Values estimated by a neural network for known or invented materials:

Calculations on NiB (010) deposited on Si<sub>2</sub>CN<sub>4</sub> (100) with ML-r²SCAN+rVV10 with HSE06 band edges (remark: this method failed a lab check) yield an electron injection barrier of 3.57 eV.
With ML-r²SCAN+rVV10 with HSE06 band edges, we obtain for V<sub>3</sub>B<sub>4</sub> (112) deposited on cubic PbTiO<sub>3</sub> (110), fit 4 (remark: this method failed a lab check) an electron injection barrier of 0.18 eV.